Estimated by a model fitted to DFT

Q: What does ML-predicted r²SCAN+rVV10 give for Fm-3m LiF(100) on R-3m KDyS2(10-14)?
A: The work of separation is 0.48 J/m².

Task: estimate the ML-predicted r²SCAN+rVV10 result for hexagonal MoTe2(0001)/hexagonal CdS(10-10).
Answer: work of separation 0.3 J/m²

Task: estimate the ML-predicted r²SCAN+rVV10 result for hexagonal Ru(0001)/monoclinic NbSb2(10-1).
Answer: work of separation 2.67 J/m²

Task: estimate the ML-predicted r²SCAN+rVV10 result for Im-3m Mo(100) on I-42d CuInS2(110) (remark: this method failed a lab check: work of separation).
Answer: work of separation 2.78 J/m²

Task: estimate the ML-predicted r²SCAN+rVV10 result for tetragonal PdS(101)/trigonal MgCl2(0001).
Answer: work of separation 0.2 J/m²

Task: estimate the ML-predicted r²SCAN+rVV10 result for tetragonal TiAl(001)/cubic ScS(100).
Answer: work of separation 2.25 J/m²

Task: estimate the ML-predicted r²SCAN+rVV10 result for P21/c LaTaO4(001) on Pbam Bi2Al4O9(010).
Answer: work of separation 0.96 J/m²

Task: estimate the ML-predicted r²SCAN+rVV10 result for tetragonal CuAl2(211)/cubic TaIr3(111).
Answer: work of separation 4.28 J/m²

Q: What does ML-predicted r²SCAN+rVV10 give for Fm-3m SrO(100) on P-3m1 Ge2Sb2Te5(0001)?
A: The work of separation is 0.37 J/m².

Task: estimate the ML-predicted r²SCAN+rVV10 result for hexagonal WC(10-11)/trigonal Ta2C(0001).
Answer: work of separation 5.75 J/m²

Task: estimate the ML-predicted r²SCAN+rVV10 result for tetragonal CoSn2(101)/hexagonal Ti3Se4(10-10).
Answer: work of separation 1.27 J/m²

Task: estimate the ML-predicted r²SCAN+rVV10 result for tetragonal IrO2(100)/orthorhombic LaRhO3(100) (remark: this method failed a lab check: work of separation).
Answer: work of separation 3.54 J/m²